Predictions of a model fitted to DFT for known or invented materials:

1. two-layer VBr2 slab: ML-r²SCAN+rVV10 (remark: this method failed a lab check) W_sep 0.21 J m⁻²
2. bilayer BaPSe3: ML-r²SCAN+rVV10 (remark: this method failed a lab check) W_sep 0.25 J m⁻²
3. two-layer HfSTe slab: ML-r²SCAN+rVV10 (remark: this method failed a lab check) W_sep 0.29 J m⁻²
4. bilayer V2Pd3Te5: ML-r²SCAN+rVV10 (remark: this method failed a lab check) W_sep 0.41 J m⁻²
5. two-layer MnGa2S4 slab: ML-r²SCAN+rVV10 (remark: this method failed a lab check) W_sep 0.30 J m⁻²
6. two-layer NaInI4O12 slab: ML-r²SCAN+rVV10 (remark: this method failed a lab check) W_sep 0.76 J m⁻²
7. bilayer Li2Hf(OH)6: ML-r²SCAN+rVV10 (remark: this method failed a lab check) W_sep 0.50 J m⁻²
8. two-layer MoCu2Se4 slab: ML-r²SCAN+rVV10 (remark: this method failed a lab check) W_sep 0.32 J m⁻²
9. two-layer GaPtTe slab: ML-r²SCAN+rVV10 (remark: this method failed a lab check) W_sep 0.43 J m⁻²
10. two-layer Mg2Al2S5 slab: ML-r²SCAN+rVV10 (remark: this method failed a lab check) W_sep 0.25 J m⁻²
11. two-layer TeOBr2 slab: ML-r²SCAN+rVV10 (remark: this method failed a lab check) W_sep 0.23 J m⁻²
12. two-layer ZrTeSe4 slab: ML-r²SCAN+rVV10 (remark: this method failed a lab check) W_sep 0.27 J m⁻²
13. two-layer Cu3Se2O6Cl2 slab: ML-r²SCAN+rVV10 (remark: this method failed a lab check) W_sep 0.27 J m⁻²
14. bilayer MnS: ML-r²SCAN+rVV10 (remark: this method failed a lab check) W_sep 0.38 J m⁻²
15. two-layer TaOCl2 slab: ML-r²SCAN+rVV10 (remark: this method failed a lab check) W_sep 0.23 J m⁻²
16. two-layer NbPdSe3 slab: ML-r²SCAN+rVV10 (remark: this method failed a lab check) W_sep 0.37 J m⁻²
17. two-layer Nb3SiTe6 slab: ML-r²SCAN+rVV10 (remark: this method failed a lab check) W_sep 0.36 J m⁻²
18. bilayer SrSbSe3: ML-r²SCAN+rVV10 (remark: this method failed a lab check) W_sep 0.34 J m⁻²
19. bilayer Hf2PTe2: ML-r²SCAN+rVV10 (remark: this method failed a lab check) W_sep 0.36 J m⁻²
20. two-layer OsSiTe slab: ML-r²SCAN+rVV10 (remark: this method failed a lab check) W_sep 0.44 J m⁻²
21. bilayer MoCdTeO6: ML-r²SCAN+rVV10 (remark: this method failed a lab check) W_sep 0.55 J m⁻²
22. bilayer AlTe: ML-r²SCAN+rVV10 (remark: this method failed a lab check) W_sep 0.21 J m⁻²
23. bilayer BiCl3: ML-r²SCAN+rVV10 (remark: this method failed a lab check) W_sep 0.19 J m⁻²
24. two-layer Sr3Ge2O5(OH)4 slab: ML-r²SCAN+rVV10 (remark: this method failed a lab check) W_sep 0.42 J m⁻²
25. two-layer LiNH3I slab: ML-r²SCAN+rVV10 (remark: this method failed a lab check) W_sep 0.27 J m⁻²
26. two-layer NbPdTe5 slab: ML-r²SCAN+rVV10 (remark: this method failed a lab check) W_sep 0.36 J m⁻²
27. two-layer BaSb2F12 slab: ML-r²SCAN+rVV10 (remark: this method failed a lab check) W_sep 0.28 J m⁻²
28. two-layer YCBr slab: ML-r²SCAN+rVV10 (remark: this method failed a lab check) W_sep 0.23 J m⁻²
29. two-layer NiI2 slab: ML-r²SCAN+rVV10 (remark: this method failed a lab check) W_sep 0.23 J m⁻²
30. bilayer Ag2WSe4: ML-r²SCAN+rVV10 (remark: this method failed a lab check) W_sep 0.27 J m⁻²
31. two-layer NaI(Cl2O)2 slab: ML-r²SCAN+rVV10 (remark: this method failed a lab check) W_sep 0.24 J m⁻²
32. two-layer WLi2Se4 slab: ML-r²SCAN+rVV10 (remark: this method failed a lab check) W_sep 0.21 J m⁻²